# Output of a DFT surrogate (not calculations)

Calculations on interstitial Cu in AlHf2SbO8 [P21/m] with an ML model of the study of a defect (r2SCAN, against HSE06's band edges) (remark: further charges may be stable) yield a defect formation energy at mid-gap under the most favorable growth conditions of 1.8 eV.

Calculations on Nb migration by the vacancy mechanism in LaNb7O19 [P321] (charge: 3, path: the easiest) with ML-HSE06 on a learned potential's paths yield an E_mig of 2.3 eV.

Calculations on H at an interstitial site in Ga27As26N [P1, #1] with ML-DD-RSH-CAM (remark: further charges may be stable) yield a trap level E_t − E_v (+/0) of 1.1 eV.

With ML-r2SCAN+rVV10, we obtain for HfSe2Cl2 [C2/m, #12] a formation energy per atom of -1.6 eV per atom.

With ML-hybrid DFT (HSE06), we obtain for Ag on Sr's site in Sr2Mg3S5 [Pnnm] (remark: further charges may be stable) a trap level E_t − E_v (0/-) of 0.7 eV.

Calculations on Cs2KZn2F7 [I4/mmm] with ML-DFT (r2SCAN) yield a formation energy per atom of -2.8 eV per atom.

Calculations on Ba52O48 glass (density 2.884 g/cm³) with ML-r2SCAN+rVV10 (remark: a learned potential made the glass) yield a Young's modulus of 62 GPa.

With ML-DFT (r2SCAN), we obtain for Si (111) covered by Mn5Si3, with Sc segregated at the interface an interfacial energy of 1.5 J m-2.

With ML-r2SCAN+rVV10, we obtain for a stack of two NbTe2 monolayers (remark: this method failed a lab check) a work of adhesion of 0.45 J m-2.

Calculations on the interface between K (110) and Si-terminated RuSi (111) with ML-r2SCAN+rVV10 (remark: this method failed a lab check) yield an interfacial work of separation of 1.3 J m-2.

With ML-r2SCAN+rVV10 with HSE06 band edges, we obtain for Fm-3m HgF2(100) on P21/c Ba2Bi2O5(10-1) a VBO (film − the substrate) of -1.9 eV.

Calculations on Li2MgGa [R-3m] with ML-DFT (r2SCAN) yield a formation energy per atom of -0.2 eV per atom.

With ML-DFT (r2SCAN), we obtain for Zn4Te3S [Pmn2_1, #31] an ion-clamped dielectric constant of 7.2.

With ML-DFT (r2SCAN), we obtain for a neutral Mg vacancy defect in W2Os3Mg [P4/mmm, #123] (Mg-rich) a defect formation enthalpy ΔH_f of 2.2 eV.

With ML-r2SCAN+rVV10, we obtain for Rb2ThBr2Cl2F2 [I4/mmm] an electron effective mass m* of 10 mₑ.

With ML-r2SCAN+rVV10 with HSE06 band edges, we obtain for the interface between Cu (001) and SnO2 (100) an n-type Schottky barrier height of -0.3 eV.